P-3m1 Tm2O2S(01-11) on F-43m LiAlSi(110), fit 2 was studied in ML-r2SCAN+rVV10 (remark: this method failed a lab check), where its work of separation W_sep equals 0.82 J m⁻².